Machine-learning estimates, not calculations

| compound | system | theory | binding energy of the pair in charge state +1 [eV] |
|---|---|---|---|
| polar orthorhombic HfO2 | nearest-neighbor pair of an iron atom at an interstitial site and a missing oxygen atom | surrogate HSE06 | 0.98 |